Surrogate-model predictions

Task: estimate the estimated HSE06 result for the Cr_i defect with the Sc-on-Si substitution as its nearest neighbour in 4H-SiC (remark: shallow levels aren't counted).
Answer: thermodynamic charge transition level (0/-1) from the valence band 2.93 eV